These calculated values have been blurred a little, so none is exact.

In approximate HSE06, the migration barrier in the (0 0 1) plane associated with Sb diffusing interstitially in bulk 2H-tungsten disulfide (P63/mmc, no. 194, q = 0, unpaired electrons: 1) (remark: r2SCAN's barrier changed by -0.34 eV from the smaller supercell to the larger, so it may not be converged in the cell's size) is about 1.02 eV.
Next is Hf2Ga on CdTe(001) (remark: this method failed its lab check), where approximate r2SCAN with HSE06 band edges puts the barrier height Φ_Bp at 0.5 eV.
The entry for Ru migration by the interstitial mechanism in HfO2 (Pca21, polar orthorhombic, charge +1, unpaired electrons: 1) records the approximate r2SCAN diffusion barrier in the (0 1 0) plane (upper limit) as 2.43 eV.
Entry for the interface of Al0.5625Ga0.4375As0.9375P0.0625 with GaAs, (001) orientation, at the in-plane lattice constant of GaAs: approximate HSE06 with spin–orbit coupling conduction band offset ΔE_c (positive if lower in the first layer) = about -0.34 eV.
Density functional theory with approximate r2SCAN+rVV10 with HSE06 band edges puts the valence band offset ΔE_v (positive if lower in the substrate) for the trigonal Ag2BaS2(0001)/SiO2(110) [I-42d] heterojunction at 3.30 eV.
With exchange and correlation described by approximate r2SCAN, the formation energy of a vacancy for diffusion of the Mn_{Ag}-V_{Ag} complex in fcc silver (Fm-3m, no. 225) is 0.75 eV.
The approximate HSE06 number for the interfacial segregation energy relative to bulk InP of Te incorporated on As or P sites at the In0.5Ga0.5As/InP(001) heterojunction interface (1.43×10¹⁴ per cm²) is about -0.13 eV.
